Machine-learning estimates, not calculations

formula & symmetry & system & functional & remark & result \\
\hline
α-Al2O3 & R-3c & Sr_Al-Zr_Al pair & estimated HSE06 & - & E_B (neutral) 5.77 eV \\
monoclinic HfO2 & - & Mn in place of one Hf atom beside substitutional Ag on the Hf sublattice & surrogate HSE06 & - & binding energy of the neutral pair 0.92 eV \\
wurtzite ZnO & P63mc & Be on Zn's site next to interstitial Fe & surrogate HSE06 & - & binding energy of the neutral pair 0.48 eV \\
ZnTe & - & Ru(i) carrying total charge +1, zinc-blende & surrogate r2SCAN & - & migration enthalpy 0.5 eV \\
β-Ga2O3 & C2/m & iodine in place of one oxygen atom paired with indium replacing a gallium atom & ML-HSE06 & - & binding energy with the Fermi level at the host's own trapped hole's level -0.05 eV \\
3C-SiC & - & interstitial Li next to interstitial Mn & ML-estimated HSE06 & shallow levels aren't counted & transition level above valence band (+2/+1) 1.25 eV \\
diamond-cubic Ge & Fd-3m & interstitial O beside a S atom occupying a Ge site & ML-predicted HSE06 & - & binding energy (positive if they attract) (S_Ge(+2) + O_i(0) → S_Ge–O_i(+2)) 0.46 eV \\
monoclinic ZrO2 & - & substitutional Si on the Zr site with the W-on-Zr substitution as its nearest neighbour & ML-HSE06 & - & binding energy when E_F lies at the conduction band's bottom -0.26 eV \\
wurtzite GaN & - & Ni at an interstitial site in the first coordination shell of Ca at a site normally held by Ga & ML-estimated HSE06 & - & binding energy with the Fermi level at the valence band's top 1.02 eV \\
CaF2 & Fm-3m & -1 state of Sb_i, fluorite-type & ML-estimated HSE06 & - & migration barrier 0.75 eV \\
bromellite (BeO) & - & substitutional hafnium on the beryllium sublattice paired with sodium substituting for beryllium & ML-estimated HSE06 & - & binding energy associated with Hf_Be(+2) + Na_Be(0) → Hf_Be–Na_Be(+2) 0.47 eV \\
WS2 & P63/mmc & +2 state of the interstitial Pd atom, bulk 2H & surrogate HSE06 & - & kinetic barrier to long-range diffusion 1.04 eV \\
anatase (TiO2) & - & sulfur on the oxygen site paired with a Li_i interstitial & surrogate HSE06 & - & binding energy of the +7 complex -0.34 eV \\
HfZrO4 & Pc & Cd atom occupying a Zr site beside an Al atom occupying a Zr site, an ordered alloy & ML-HSE06 & - & charge-conserving binding energy for Al_Zr(-1) + Cd_Zr(-4) → Al_Zr–Cd_Zr(-5) 0 eV \\
CuAu-type InGaAs2 & - & one Cu atom in an interstitial position in the first coordination shell of As substituting for In, an ordered alloy & ML-predicted HSE06 & - & neutral-state association energy 0.56 eV \\
silicon & - & Te_Si-Fe_i complex & ML-HSE06 & - & binding energy of the +1 complex 0.31 eV \\
HfSiO4 & I41/amd & In on Hf's site next to Ti on Hf's site & estimated HSE06 & - & binding energy of the pair in charge state -3 -0.6 eV \\
YF3 & Pnma & interstitial As atoms carrying total charge +3, orthorhombic & ML-r2SCAN & - & kinetic barrier to long-range diffusion 1.7 eV \\
YOF & - & interstitial B atom [+1], rhombohedral & surrogate r2SCAN & - & hopping barrier for long-range diffusion 1.04 eV \\
cubic Sc2O3 & Ia-3 & complex of Lu replacing a Sc atom and Zr on the Sc site & ML-HSE06 & shallow levels aren't counted & transition level above valence band (+2/+1) 0.04 eV \\
cubic Y2O3 & Ia-3 & one Co atom in an interstitial position with one Li atom in place of a host Y atom as its nearest neighbour & ML-estimated HSE06 & - & binding energy of the pair in charge state 0 2.16 eV \\
GaSb & - & Ga-site Si with an adjacent Ga vacancy in charge state +1, zinc-blende & ML-HSE06 & - & long-range migration barrier 1.96 eV \\
ZrN & - & substitutional Cr on the N sublattice diffusing with a N vacancy, rock-salt & surrogate r2SCAN & - & activation energy for migration 3.82 eV \\
cubic BAs & - & B monovacancy next to As at an interstitial site & estimated HSE06 & - & binding energy (positive if they attract) (v_B(0) + As_i(0) → v_B–As_i(0)) 2.84 eV \\
β-Si3N4 & - & Hf on Si's site next to interstitial Mn & surrogate HSE06 & shallow levels aren't counted & transition level above valence band (+3/+2) 0.2 eV \\
zinc-blende InP & F-43m & nearest-neighbour configuration of an empty In lattice site and B substituting for In & ML-HSE06 & - & binding energy (attraction positive) for B_In(0) + v_In(-1) → B_In–v_In(-1) 0.2 eV \\
Si2N2O & Cmc21 & B at a site normally held by Si adjacent to substitutional Ga on the Si site & surrogate HSE06 & shallow levels aren't counted & thermodynamic +1/0 level above the valence band 0.25 eV \\
zinc-blende GaP & - & complex of a Cu atom occupying a Ga site and substitutional Si on the P sublattice & surrogate HSE06 & shallow levels aren't counted & -2/-3 ionization level above the VBM 1.7 eV \\
Nb & - & Mg_Nb–V_Nb pair, bcc & surrogate r2SCAN & - & migration barrier 0.88 eV \\
ZnSe & F-43m & Fe migration by the interstitial mechanism, zinc-blende, charge +1 & estimated HSE06 & - & kinetic barrier to long-range diffusion 0.39 eV \\
ZrSiO4 & I41/amd & Zn in interstitial configuration, q = +2, zircon-type & estimated r2SCAN & - & migration barrier 0.1 eV \\
tetragonal SrTiO3 & I4/mcm & one F atom in place of a host O atom paired with C on the Ti sublattice at nearest-neighbour distance & surrogate HSE06 & - & binding energy (positive if they attract) (C_Ti(0) + F_O(+1) → C_Ti–F_O(+1)) 0.33 eV \\